compound & symmetry & method & imaginary dielectric function ε$_2$ (interband only) at 3 eV \\
\hline
orthorhombic TeNiPtPd & Pmmm, orthorhombic & ML-DFT-r2SCAN & 12.9 \\